Properties predicted by machine learning for known or invented materials:

With ML-r²SCAN, we obtain for a v_Ag× center in Hf2ScCo4Ag (R-3m) (under silver-rich conditions) a formation energy of 1.19 eV.
Calculations on BaZr0.25Ge0.75O3/K0.5Na0.5Ta0.25Nb0.75O3, (001) orientation, at the in-plane lattice constant of PbHf0.25Ti0.75O3 with an ML model of a dielectric-dependent hybrid + spin-orbit coupling (remark: this method failed a lab check) yield a ΔE_v (BaZr0.25Ge0.75O3 relative to K0.5Na0.5Ta0.25Nb0.75O3) of 0.02 eV.
With ML-r2SCAN+rVV10 with HSE06 band edges, we obtain for the face-centered cubic Al(110)/sulvanite-type Cu3VSe4(110) interface (remark: this method failed a lab check) a φ_Bn of 0.66 eV.
With ML-r2SCAN+U, we obtain for InAsO4 (Pnma) (remark: without LO-TO splitting) a highest phonon wavenumber at q = 0 (without LO–TO splitting) of 936 cm-1.